Machine-learning estimates, not calculations

| formula | space group | case | theory | remark | result |
|---|---|---|---|---|---|
| wurtzite AlN | P63mc | substitutional Cl on the N sublattice next to Na on the Al site | surrogate HSE06 | shallow levels aren't counted | transition level above valence band (+2/+1) 0.36 eV |
| monoclinic HfO2 | P21/c | Si on the Hf site next to Si at an O site | surrogate HSE06 | - | binding energy (positive if they attract) (Si_Hf(0) + Si_O(-2) → Si_Hf–Si_O(-2)) 2.19 eV |
| anatase TiO2 | - | Ca on Ti's site next to interstitial Cr | estimated HSE06 | - | binding energy (positive if they attract) (between neutral defects) 4.54 eV |
| cuprite Cu2O | - | one W atom in place of a host Cu atom and Ti on the Cu sublattice side by side | surrogate HSE06 | shallow levels aren't counted | transition level above valence band (+1/0) 1.36 eV |
| h-BN | P63/mmc | N atom at an interstitial site beside Ga at a B site | ML-predicted HSE06 | shallow levels aren't counted | transition level above valence band (-2/-3) 4.61 eV |
| quartz (SiO2) | P3221 | C replacing an O atom paired with a Si vacancy | surrogate HSE06 | shallow levels aren't counted | (+2/+1) level measured from the valence band maximum 3.52 eV |
| SiGe | - | 0 state of P_i, ordered zinc-blende | surrogate r2SCAN | - | migration barrier 0.65 eV |
| zincite (ZnO) | - | defect pair of calcium replacing zinc and a vanadium interstitial | surrogate HSE | - | binding energy (positive if they attract) (Ca_Zn(0) + vanadium_i(+3) → Ca_Zn–vanadium_i(+3)) 0.1 eV |
| Si2N2O | - | interstitially diffusing C with charge +2, orthorhombic | ML-r2SCAN | - | kinetic barrier to long-range diffusion 1.35 eV |
| diamond cubic Si | - | manganese interstitial beside phosphorus substituting for silicon | surrogate HSE06 | - | binding energy of the pair in charge state 0 0.38 eV |
| hafnon, HfSiO4 | - | Na_Si substitution next to zinc on the silicon site | ML-HSE06 | shallow levels aren't counted | -4/-5 level, VBM-referenced 3.61 eV |
| 2H-WSe2 | - | Hf on the W site next to Mg at a W site | ML-HSE06 | - | fixed-charge binding energy (q = -2) 0.44 eV |
| Hf0.5Zr0.5O2 in hafnia's polar orthorhombic form, with Hf and Zr in alternate (001) planes | - | Na on Hf's site next to Na on Hf's site | ML-estimated HSE06 | shallow levels aren't counted | transition level above valence band (-1/-2) 1.22 eV |
| SnO2 | - | diffusing Fe interstitials in the 0 charge state, rutile | ML-estimated r2SCAN | - | activation energy for migration 0.4 eV |
| diamond | - | complex of Ag substituting for C and B at a C site | ML-predicted HSE06 | shallow levels aren't counted | E(0/-1) − E_VBM 2.26 eV |
| θ-Al2O3 | C2/m | F occupying one O site immediately neighbouring the Y-on-Al substitution | surrogate HSE06 | shallow levels aren't counted | +1/-1 level, VBM-referenced 5.66 eV |
| m-ZrO2 | - | vacancy of O next to interstitial C | estimated HSE06 | - | pair binding energy at total charge +2 1.57 eV |
| bixbyite Y2O3 | - | Ge atom occupying an Y site next to interstitial Be | ML-predicted HSE06 | - | complex binding energy, Ge_Y(-1) + Be_i(+2) → Ge_Y–Be_i(+1) 1.64 eV |
| GeO2 | P42/mnm | interstitial B diffusion, rutile, charge +3 | estimated r2SCAN | - | migration barrier 1.04 eV |
| wurtzite GaN | - | Nb on Ga's site next to a vacancy of N | ML-predicted HSE06 | - | charge-conserving binding energy for Nb_Ga(0) + v_N(0) → Nb_Ga–v_N(0) 1.87 eV |
| 4H-SiC | - | S_C-Co_i complex | estimated HSE06 | - | defect-pair binding energy for S_C(+1) + Co_i(0) → S_C–Co_i(+1) 0.99 eV |
| InGaZnO4 | P2/m | B atom occupying an In site next to the Ga vacancy, an ordered alloy | ML-predicted HSE06 | shallow levels aren't counted | transition level above valence band (-2/-3) 1.82 eV |
| cubic Sc2O3 | - | F on O's site next to Ta on Sc's site | ML-estimated HSE06 | - | binding energy in the neutral charge state 0.49 eV |
| zinc-blende ZnS | - | nearest-neighbour pair of a single S interstitial and one Lu atom in place of a host Zn atom | ML-HSE06 | shallow levels aren't counted | +2/+1 level, VBM-referenced 0.03 eV |